ML-r²SCAN predicts that the crystalline Ti/a-ZrO2 interface, with 2 interfacial O atoms per nm² (remark: a learned potential made the glass) has an unrelaxed W_sep of 5.0 J/m².
ML-r²SCAN predicts that AgZr on amorphous HfO2 with 7 O/nm² between them (remark: a learned potential made the glass) has an unrelaxed W_sep of 3.8 J/m².
ML-r²SCAN predicts that the crystalline Ta3TiN4/a-ZrO2 interface, with 4.5 interfacial O atoms per nm² (remark: a learned potential made the glass) has an unrelaxed W_sep of 4.9 J/m².
ML-r²SCAN predicts that the Si3Al/a-Al2O3 interface (remark: a learned potential made the glass) has an unrelaxed W_sep of 1.9 J/m².
ML-r²SCAN predicts that the largely disordered SnHf/a-SiO2 interface (remark: a learned potential made the glass) has an unrelaxed W_sep of 0.7 J/m².
ML-r²SCAN gives the Tl3Co/a-Al2O3 interface, with 7 interfacial O atoms per nm² (remark: a learned potential made the glass) an unrelaxed W_sep of 1.9 J/m².
ML-r²SCAN gives the largely disordered CaOs/a-ZrO2 interface (remark: a learned potential made the glass) an unrelaxed W_sep of 4.1 J/m².
ML-r²SCAN predicts that crystalline Ti3Mo on amorphous ZrO2 (remark: a learned potential made the glass) has an unrelaxed W_sep of 4.5 J/m².
ML-r²SCAN gives Ba3Zr on amorphous SiO2 (remark: a learned potential made the glass) an unrelaxed W_sep of 2.9 J/m².
ML-r²SCAN gives the CaIn/a-HfO2 interface (remark: a learned potential made the glass) an unrelaxed W_sep of 2.5 J/m².
ML-r²SCAN predicts that crystalline HfPtC2 on amorphous ZrO2 (remark: a learned potential made the glass) has an unrelaxed W_sep of 2.2 J/m².
ML-r²SCAN predicts that the CaTi/a-ZrO2 interface, with 2 interfacial O atoms per nm² (remark: a learned potential made the glass) has an unrelaxed W_sep of 4.0 J/m².
ML-r²SCAN gives the MgW/a-HfO2 interface (remark: a learned potential made the glass) an unrelaxed W_sep of 2.0 J/m².
ML-r²SCAN predicts that the crystalline ZrC/a-ZrO2 interface (remark: a learned potential made the glass) has an unrelaxed W_sep of 2.1 J/m².
ML-r²SCAN gives the crystalline W3ZrN4/a-ZrO2 interface (remark: a learned potential made the glass) an unrelaxed W_sep of 1.6 J/m².
ML-r²SCAN gives AgFe on amorphous ZrO2 (remark: a learned potential made the glass) an unrelaxed W_sep of 0.5 J/m².
ML-r²SCAN gives crystalline HfC on amorphous SiO2 (remark: a learned potential made the glass) an unrelaxed W_sep of 1.0 J/m².
ML-r²SCAN gives the crystalline Ta3LaN4/a-ZrO2 interface (remark: a learned potential made the glass) an unrelaxed W_sep of 1.9 J/m².
ML-r²SCAN predicts that the GaCo/a-HfO2 interface, with 4.5 interfacial O atoms per nm² (remark: a learned potential made the glass) has an unrelaxed W_sep of 2.6 J/m².
ML-r²SCAN gives the Zr3Os/a-HfO2 interface, with 4.5 interfacial O atoms per nm² (remark: a learned potential made the glass) an unrelaxed W_sep of 3.7 J/m².
ML-r²SCAN gives Ir3Ni on amorphous ZrO2 (remark: a learned potential made the glass) an unrelaxed W_sep of 1.9 J/m².
ML-r²SCAN gives the Ba3Ti/a-SiO2 interface (remark: a learned potential made the glass) an unrelaxed W_sep of 3.0 J/m².
ML-r²SCAN predicts that the Ca3V/a-ZrO2 interface, with 2 interfacial O atoms per nm² (remark: a learned potential made the glass) has an unrelaxed W_sep of 3.7 J/m².
ML-r²SCAN gives Os3Sr on amorphous ZrO2 with 4.5 O/nm² between them (remark: a learned potential made the glass) an unrelaxed W_sep of 2.6 J/m².